Compound; Symmetry; System; Functional; Remark; Result
Ba₃Hf₃Zr₃S₄O₁₁; P2₁/c, monoclinic; -; ML-r2SCAN+rVV10; -; bulk modulus 112 GPa
single-layer PtS₂/Cu(111); -; -; ML-r2SCAN+rVV10; -; unrelaxed work of separation 1.34 J/m²
Ba₇Ag(BO₃)₆; P1̄, triclinic; temperature: 300; ML-r2SCAN meta-GGA; -; mean lattice thermal conductivity with one isotope of each element at 300 K by the Boltzmann equation in r2SCAN 1.20 W/(m K)
amorphous silicon boron zirconium oxynitride (Si₀.₈₄B₀.₁₁Zr₀.₀₅O₁.₆₆₇N₀.₁₈₅); -; -; ML-r2SCAN+rVV10; a learned potential made the glass; Young's modulus 73 GPa
InN6HO4Br2·2H2O; P21/c; (100) surface; ML-r2SCAN+rVV10; -; surface energy 0.22 J/m2
CsRbNaTlO3; Cmce; -; ML-optB86b-vdW; -; predicted band gap 1.45 eV
a-Mg₀.₃₇Si₀.₂₂Y₀.₂₁Sc₀.₂O₁.₄₃; -; -; ML-r2SCAN meta-GGA; a learned potential made the glass; formation energy -3.27 eV/atom
hexagonal CuAlO₂(101̄0) on Sb₂Se₃(100); -; -; ML-r2SCAN+rVV10; this method failed a lab check; work of separation 0.37 J/m²